Estimated by a model fitted to DFT

According to ML-r²SCAN, Si migration by the vacancy mechanism in GaAs (F-43m) (zinc-blende, on As's site, paired with a vacancy of As, charge 0) has a migration barrier of 2.5 eV. At the surrogate HSE level, the potassium-vacancy pair (K_La–V_La) in A-type lanthanum sesquioxide (remark: shallow levels aren't counted) shows an ε(0/-) − Ev of 1.05 eV. According to ML-predicted HSE, the indium-vacancy pair (In_Si–V_N) in β-trisilicon tetranitride (P63/m) has a binding energy Eb (In_Si[-] + V_N[-] ⇌ (In_Si–V_N)[2-], energy cost of separating the pair) of 0.87 eV. At the surrogate HSE level, the strontium-nitrogen pair (Sr_In–N_i) in bixbyite diindium trioxide (Ia-3) shows a binding energy Eb (Sr_In[-] + N_i[0] ⇌ (Sr_In–N_i)[-], energy cost of separating the pair) of 0.31 eV. At the ML-r²SCAN level, Mn migration by the interstitial mechanism in GaP (F-43m) (zinc-blende, charge +3) shows a migration barrier of 1.2 eV. At the ML-HSE level, Li on B's site next to Ti on B's site in BN (F-43m) shows a binding energy Eb (Li_B[-] + Ti_B[+] ⇌ (Li_B–Ti_B)[0], energy cost of separating the pair) of 1.44 eV. According to ML-predicted HSE, the fluorine-sulfur pair (F_O–S_O) in alpha-quartz silicon(IV) oxide (P3221) has a binding energy Eb (neutral pair from neutral constituents, energy cost of separating the pair) of 0.53 eV. At the ML-r²SCAN level, migration of the antimony interstitial in germanium(IV) oxide (P3121) (α-quartz, q = -1) shows a migration barrier of 1.12 eV. At the surrogate HSE level, the iodine-indium pair (I_O–In_Ga) in β-gallium sesquioxide (remark: shallow levels aren't counted) shows an ε(3+/2+) − Ev of 0.48 eV. According to ML-predicted HSE, the iron-zirconium pair (Fe_Al–Zr_Al) in α-aluminum(III) oxide (R-3c) (remark: shallow levels aren't counted) has an ε(2+/+) − Ev of 0.74 eV. At the ML-estimated HSE level, the carbon-vacancy pair (C_F–V_F) in fluorite calcium difluoride shows a binding energy Eb (C_F[+] + V_F[+] ⇌ (C_F–V_F)[2+], energy cost of separating the pair) of 0.25 eV. According to estimated r²SCAN, diffusion of gallium-site cadmium via gallium vacancies in gallium(III) antimonide (F-43m) (zinc-blende, q = +2) has a migration barrier of 1.43 eV. At the ML-estimated HSE level, the phosphorus-silicon pair (P_As–Si_B) in cubic boron monoarsenide shows a binding energy Eb (neutral pair from neutral constituents, energy cost of separating the pair) of 0.08 eV. At the surrogate HSE level, the aluminum-iodine pair (Al_Ge–I_Ge) in alpha-germanium shows a binding energy Eb (Al_Ge[-] + I_Ge[3+] ⇌ (Al_Ge–I_Ge)[2+], energy cost of separating the pair) of 1.23 eV. At the ML-r²SCAN level, Be migration by the interstitial mechanism in ZnS (F-43m) (zinc-blende, charge 0) shows a migration barrier of 0.95 eV. At the ML-predicted HSE level, the nitrogen-vacancy pair (N_O–V_O) in hafnium(IV) oxide (Pca21) (remark: shallow levels aren't counted) shows an Ec − ε(7+/5+) of 5.3 eV. According to estimated r²SCAN, migration of the molybdenum interstitial in tungsten(IV) sulfide (P63/mmc) (bulk 2H, q = +1) has a migration barrier of 1.26 eV. According to surrogate HSE, the tellurium-tungsten pair (Te_O–W_Be) in wurtzite beryllium monoxide has a binding energy Eb (Te_O[0] + W_Be[0] ⇌ (Te_O–W_Be)[0], energy cost of separating the pair) of 1.56 eV. At the ML-estimated HSE level, the arsenic-arsenic pair (As_Mo–As_Mo) in 2H-moly disulfide (P63/mmc) shows a binding energy Eb (EF at the CBM, energy cost of separating the pair) of -0.25 eV. According to estimated HSE, a lithium interstitial defect adjacent to a vanadium interstitial defect in diamond cubic elemental silicon has a binding energy Eb (Li_i[+] + vanadium_i[+] ⇌ (Li_i–vanadium_i)[2+], energy cost of separating the pair) of -0.05 eV. According to surrogate HSE, the arsenic-magnesium pair (As_La–Mg_Al) in rhombohedral lanthanum aluminium oxide (R-3c) (remark: shallow levels aren't counted) has an Ec − ε(2+/+) of 5.06 eV. According to ML-predicted HSE, the phosphorus-tin pair (P_Cd–Sn_Cd) in zinc-blende cadmium(II) telluride (F-43m) has a binding energy Eb (neutral pair from neutral constituents, energy cost of separating the pair) of 0.19 eV. According to ML-predicted HSE, the aluminum-yttrium pair (Al_Si–Y_Si) in zircon-type hafnium(IV) silicate has a binding energy Eb (neutral pair from neutral constituents, energy cost of separating the pair) of 0.62 eV. At the ML-estimated r²SCAN level, migration of the molybdenum interstitial in zirconium(IV) oxide (P42/nmc) (tetragonal, q = +2) shows a migration barrier of 2.23 eV. At the ML-estimated HSE level, the carbon-potassium pair (C_Zr–K_i) in ordered Hf0.5Zr0.5O2 (Pc) (compositionally ordered alloy) shows a binding energy Eb (C_Zr[4-] + K_i[+] ⇌ (C_Zr–K_i)[3-], energy cost of separating the pair) of 2.06 eV. At the ML-estimated r²SCAN level, migration of the hydrogen interstitial in indium gallium zinc oxide (P2/m) (ordered crystalline, q = -1) shows a migration barrier of 0.84 eV. According to surrogate HSE, the rhenium-yttrium pair (Re_Ga–Y_Ga) in wurtzite gallium mononitride (remark: shallow levels aren't counted) has an ε(+/0) − Ev of 2.52 eV. According to ML-estimated HSE, the boron-selenium pair (B_C–Se_C) in carbon (Fd-3m) (remark: shallow levels aren't counted) has an ε(+/0) − Ev of 3.81 eV. According to ML-r²SCAN, migration of the palladium interstitial in disilicon dinitride oxide (Cmc21) (orthorhombic, q = +2) has a migration barrier of 0.56 eV. According to surrogate r²SCAN, diffusion of titanium-site calcium via titanium vacancies in titanium(III) nitride (Fm-3m) (rock-salt) has a migration barrier of 3.82 eV. At the surrogate HSE level, Ag on Ti's site next to F on O's site in anatase TiO2 (I41/amd) (remark: shallow levels aren't counted) shows an ε(0/2-) − Ev of 1.6 eV. At the surrogate HSE level, Co migration by the interstitial mechanism in Cu2O (Pn-3m) (cuprite, charge +2) shows a migration barrier of 0.58 eV.